Estimates only: a machine-learned model predicted what each named method would give, and no value below is a calculation or measurement. Some random noise has been added.

Density functional theory with ML-predicted DFT-HSE06 puts the binding energy (positive if they attract) (between neutral defects) for the La-La pair (La(Mg)–La(Mg)) in rocksalt magnesium monoxide at 0.2 eV.
The ML-predicted DFT-HSE06 result for the binding energy E_b (positive means attraction) for neutral pair from neutral constituents of an oxygen-site vacancy complexed with palladium on the beryllium site in wurtzite beryllia is about 3.61 eV.
Density functional theory with ML-predicted DFT-HSE06 puts the binding energy (positive if they attract) (between neutral defects) for a defect pair of vanadium at an interstitial site and fluorine substituting for oxygen in cubic In2O3 at -0.7 eV.
Estimated binding energy (positive if they attract) (between neutral defects) for a pair made of a N atom occupying an As lattice site and a B-site vacancy in zinc-blende BAs (ML-predicted DFT-HSE06): 2.0 eV.
